Properties predicted by machine learning for possibly hypothetical materials (not calculations).

Calculations on Ga2Sn5Pd5Rh2W2 (space group C2/m, no. 12) with ML-r²SCAN+rVV10 yield a formation energy from the elements of -0.31 eV/atom.

With ML-r2SCAN, we obtain for a film of Sn on a-ZrO2, with 7 O/nm² at the interface (remark: a learned potential made the glass) an unrelaxed work of adhesion of 2.76 J/m2.

With ML-r2SCAN, we obtain for Ta3Au2GaC (space group P-6m2, no. 187) an electron-phonon resistivity at 300 K of 45.7 uOhm cm.

With ML-r²SCAN with HSE06 band edges, we obtain for an aluminum self-interstitial in ZnAl2S4 (space group I-4, no. 82) (remark: further charges may be stable) a (0/+) donor level above the valence band of 3.69 eV.

With ML-r2SCAN, we obtain for Zr3Ni2In3 (space group P-62m) a formation energy from the elements of -0.46 eV/atom.

Calculations on Ca5Si3/Ge(100) with ML-r2SCAN yield an areal energy density of the interface of -0.25 J/m2.

Calculations on 33.3Bi2O3–48.5SiO2–18.2Al2O3 glass (mol%) with ML-r²SCAN+rVV10 (remark: a learned potential made the glass) yield a volumetric mass density of 5.70 g/cm3.

Calculations on a nitrogen vacancy defect in C8H17NO2 (space group P2_1, no. 4) (under the most favorable growth conditions for the defect) with ML-r²SCAN with HSE06 band edges (remark: further charges may be stable) yield a defect formation energy with E_F halfway between the VBM and CBM of 1.65 eV.

With ML-r2SCAN, we obtain for CuZn2Ga8 (space group C2/m, no. 12) a plasma frequency ω_p of 6.98 eV.

Calculations on Sn/Pt site exchange in Sr7PtSn8O24 (space group P4mm, no. 99) (charge: 0) with ML-r2SCAN yield a site-exchange energy for two neighboring atoms of 1.14 eV.

Calculations on 61.2In2O3–19.8SnO2–14.9ZrO2–4.1Ga2O3 glass (mol%) with ML-r²SCAN+rVV10 (remark: a learned potential made the glass) yield a Young's modulus of 113 GPa.

Calculations on Ti3OsN2 (space group Immm, no. 71) with ML-r2SCAN yield an electron-phonon resistivity at 300 K of 27.4 uOhm cm.